{"compound": "ScRu/β-Ga2O3(100) contact", "method": "ML-r2SCAN with HSE06 band edges", "remark": "this method failed a lab check", "n-type SBH [eV]": 0.04}
{"compound": "europium/gallium nitride (10-10) contact", "method": "ML-r2SCAN with HSE06 band edges", "remark": "this method failed a lab check", "n-type SBH [eV]": 0.98}
{"compound": "lanthanum monosulfide/β-Ga2O3(-201) contact", "method": "ML-r2SCAN with HSE06 band edges", "remark": "this method failed a lab check", "n-type SBH [eV]": -0.18}
{"compound": "PdCu3/InGaP2(001) contact", "method": "ML-r2SCAN with HSE06 band edges", "remark": "this method failed a lab check", "n-type SBH [eV]": 0.88}
{"compound": "Pt2Ge/AlGaN2(000-1) contact", "method": "ML-r2SCAN with HSE06 band edges", "remark": "this method failed a lab check", "n-type SBH [eV]": 2.27}
{"compound": "Ti2AlC on 4H-SiC(0001)", "method": "ML-r2SCAN with HSE06 band edges", "remark": "this method failed a lab check", "n-type SBH [eV]": 0.99}
{"compound": "TiIr on CdSe(000-1)", "method": "ML-r2SCAN with HSE06 band edges", "remark": "this method failed a lab check", "n-type SBH [eV]": 0.18}
{"compound": "ZrPt3 on AlN(000-1)", "method": "ML-r2SCAN with HSE06 band edges", "remark": "this method failed a lab check", "n-type SBH [eV]": 2.61}
{"compound": "zirconium monohydride/6H-SiC(0001) contact", "method": "ML-r2SCAN with HSE06 band edges", "remark": "this method failed a lab check", "n-type SBH [eV]": 0.72}
{"compound": "Zr2Cu/boron arsenide (001) contact", "method": "ML-r2SCAN with HSE06 band edges", "remark": "this method failed a lab check", "n-type SBH [eV]": 1.01}
{"compound": "HfH2 on 6H-SiC(000-1)", "method": "ML-r2SCAN with HSE06 band edges", "remark": "this method failed a lab check", "n-type SBH [eV]": 1.45}
{"compound": "ScPd2Ga/H-terminated diamond(111) contact", "method": "ML-r2SCAN with HSE06 band edges", "remark": "this method failed a lab check", "n-type SBH [eV]": 4.60}